Estimated by a model fitted to DFT

[ML-predicted r2SCAN+rVV10] monoclinic hafnium tritelluride (001) on top of orthorhombic BiTi8O7(010): ideal work of separation = 1.32 J m⁻²
[ML-predicted r2SCAN+rVV10] rock-salt ThGe(100) on top of W5Si3-type pentavanadium trisilicide (100): ideal work of separation = 3.03 J m⁻²
[ML-predicted r2SCAN+rVV10] face-centered cubic platinum(100) on top of hexagonal Ta2GaC(0001): ideal work of separation = 6.97 J m⁻²
[ML-predicted r2SCAN+rVV10] orthorhombic zinc silicon nitride (010) on top of orthorhombic InGaN2(010) [wurtzite (10-10)]: ideal work of separation = 2.14 J m⁻²
[ML-predicted r2SCAN+rVV10] hexagonal LaCu2(0001) on top of A15 Nb3Au(100): ideal work of separation = 3.55 J m⁻²
[ML-predicted r2SCAN+rVV10] tetragonal tantalum arsenide (103) on top of body-centered cubic vanadium(100): ideal work of separation = 3.62 J m⁻²
[ML-predicted r2SCAN+rVV10] cubic germanium(110) on top of α-SrTa2O6(100): ideal work of separation = 0.99 J m⁻²
[ML-predicted r2SCAN+rVV10] 3C-Ag(111) on top of hexagonal lanthanum(0001): ideal work of separation = 2.08 J m⁻²
[ML-predicted r2SCAN+rVV10] orthorhombic dimolybdenum carbide (010) on top of cubic nickel monoaluminide (110): ideal work of separation = 3.81 J m⁻²
[ML-predicted r2SCAN+rVV10] hexagonal cadmium(0001) on top of L12 NbRh3(100): ideal work of separation = 3.04 J m⁻²
[ML-predicted r2SCAN+rVV10] α-Ti3SiC2(10-12) on top of face-centered cubic rhodium(100): ideal work of separation = 4.33 J m⁻²
[ML-predicted r2SCAN+rVV10] Cmcm Nb2B3(010) on P6/mmm ScB2(0001): ideal work of separation = 5.49 J m⁻²
[ML-predicted r2SCAN+rVV10] Pm-3m HoMg(100) on Pnma SrRuO3(010): ideal work of separation = 5.78 J m⁻²
[ML-predicted r2SCAN+rVV10] zinc fluoride (110)/indium(101) interface (remark: this method failed a lab check: a work of adhesion's change between two substrates): ideal work of separation = 0.52 J m⁻²
[ML-predicted r2SCAN+rVV10] I4/mmm Gd2BiO2(101) on Pm-3m TbHg(100): ideal work of separation = 2.16 J m⁻²
[ML-predicted r2SCAN+rVV10] Y-terminated yttrium diboride (11−21)/zirconium(0001) interface (remark: this method has passed no lab check, and failed one on pairs that react): ideal work of separation = 2.49 J m⁻²
[ML-predicted r2SCAN+rVV10] CrSi2-type niobium digermanide (0001) on top of hexagonal sodium phosphide (10-10) (remark: this method failed a lab check: work of separation): ideal work of separation = 1.07 J m⁻²
[ML-predicted r2SCAN+rVV10] P6/mmm LaGa2(10-12) on Pm-3m Ti3AlC(110): ideal work of separation = 2.95 J m⁻²
[ML-predicted r2SCAN+rVV10] cubic boron phosphide (111)B on top of hexagonal molybdenum disulfide (0001): ideal work of separation = 0.47 J m⁻²
[ML-predicted r2SCAN+rVV10] cubic SiC2N4(111) on top of trigonal tin disulfide (0001): ideal work of separation = 0.37 J m⁻²
[ML-predicted r2SCAN+rVV10] tetragonal Zr2Ni(110) on top of hexagonal Mo2GaC(0001): ideal work of separation = 4.84 J m⁻²
[ML-predicted r2SCAN+rVV10] P42/mnm IrO2(100) on Im-3m Ta(110): ideal work of separation = 5.72 J m⁻²
[ML-predicted r2SCAN+rVV10] hexagonal tungsten mononitride (0001) on top of cubic cesium lead bromide (100) (remark: this method failed a lab check: work of separation): ideal work of separation = 1.18 J m⁻²
[ML-predicted r2SCAN+rVV10] tetragonal NiSi3P4(102) on top of ferroelectric orthorhombic hafnium oxide (100): ideal work of separation = 0.7 J m⁻²
[ML-predicted r2SCAN+rVV10] monoclinic Sr2Ru3O10(10-1) on top of titanium dioxide (112) (I4_1/amd) (remark: this method failed a lab check: work of separation): ideal work of separation = 1.19 J m⁻²
[ML-predicted r2SCAN+rVV10] Fm-3m Au(100) on I-42d MgGeP2(101) (remark: this method failed a lab check: work of separation): ideal work of separation = 1.74 J m⁻²
[ML-predicted r2SCAN+rVV10] body-centered cubic vanadium(100) on top of tetragonal V8N(110): ideal work of separation = 5.25 J m⁻²
[ML-predicted r2SCAN+rVV10] hexagonal tantalum disilicide (10-10) on top of cubic CsHgF3(110) (remark: this method failed a lab check: work of separation): ideal work of separation = 3.11 J m⁻²
[ML-predicted r2SCAN+rVV10] orthorhombic ZrPtGe(001) on top of Co2Si-type dinickel germanide (001): ideal work of separation = 3.58 J m⁻²
[ML-predicted r2SCAN+rVV10] orthorhombic BaPd(010) on top of cubic praseodymium dihydride (110): ideal work of separation = 0.76 J m⁻²
[ML-predicted r2SCAN+rVV10] cubic silver bromide (110) on top of cubic germanium(110): ideal work of separation = 1.05 J m⁻²
[ML-predicted r2SCAN+rVV10] hexagonal Pt2B(0001) on top of trigonal discandium carbide (0001): ideal work of separation = 4.43 J m⁻²